Estimates for ideal, clean interfaces

1. Pd$_7$Se$_2$(10$\bar{1}$) on top of LaCd(100): ML-estimated r2SCAN+rVV10 work of separation (WoS) 3.88 J/m²
2. Bi$_2$O$_2$Te(103) on top of LaLuO$_3$(100): ML-estimated r2SCAN+rVV10 work of separation (WoS) 1.09 J/m²
3. Na(100) on top of AlAs(100): ML-estimated r2SCAN+rVV10 (remark: this method failed a lab check: work of separation) work of separation (WoS) 1.29 J/m²
4. Pnma NiSi(001) on Pna21 ZnGeN2(100): ML-estimated r2SCAN+rVV10 (remark: this method failed a lab check: work of separation) work of separation (WoS) 3.42 J/m²
5. I4/mmm ZrH2(101) on Cmc21 Gd3GaO6(110): ML-estimated r2SCAN+rVV10 (remark: this method failed a lab check: work of separation) work of separation (WoS) 1.16 J/m²
6. CuAu$_3$(100) on top of rock-salt NbN(100): ML-estimated r2SCAN+rVV10 work of separation (WoS) 1.97 J/m²
7. Ni$_2$B(110) on top of Po(100): ML-estimated r2SCAN+rVV10 work of separation (WoS) 2.35 J/m²
8. Cu(111)/Ti-terminated Ti$_2$AlN(0001): ML-estimated r2SCAN+rVV10 (remark: this method has passed no lab check, and failed one on pairs that react) interfacial cleavage energy 4.46 J/m²
9. hexagonal Co(0001) on top of Na(100): ML-estimated r2SCAN+rVV10 work of separation (WoS) 1.33 J/m²
10. Ga(010)/TaN-terminated Ta$_2$N(10$\bar{1}$1): ML-estimated r2SCAN+rVV10 (remark: this method has passed no lab check, and failed one on pairs that react) interfacial cleavage energy 2.31 J/m²
11. Gd$_2$BiO$_2$(001) on top of YZn(100): ML-estimated r2SCAN+rVV10 work of separation (WoS) 2.71 J/m²
12. Zr(0001) on top of Bi$_2$O$_2$Se(101): ML-estimated r2SCAN+rVV10 (remark: this method failed a lab check: work of separation) work of separation (WoS) 4.53 J/m²